Values estimated by a neural network (not simulated directly).

| formula | symmetry | method | largest atomic moment [μB] |
|---|---|---|---|
| Hf2MnSi2 | P4/mbm | ML-r²SCAN | 3.1 |
| Sc2NiB2 | Immm | ML-r²SCAN | 0.18 |
| VNi3Ge2 | C2/m | ML-r²SCAN | 1.6 |
| Ta6CrRhO17 | Fmm2 | ML-r²SCAN | 2.7 |
| ScFe7CoC4 | P-3 | ML-r²SCAN | 2.5 |
| CaLa2Cu2 | P4/mbm | ML-r²SCAN | 0.07 |
| Cs3Li2Mn2F9 | I4/mmm | ML-r²SCAN+U | 4 |
| KV12Ge6 | P-62m | ML-r²SCAN | 1.1 |